Estimates for ideal, clean interfaces

formula & functional & remark & work of separation [J/m²] \\
\hline
YCrO3(110) on InTaO4(010) & ML-predicted r²SCAN+rVV10 & - & 1.7 \\
I4/mmm In(001) on Fm-3m GeTe(110) & ML-predicted r²SCAN+rVV10 & this method failed a lab check: work of separation & 0.7 \\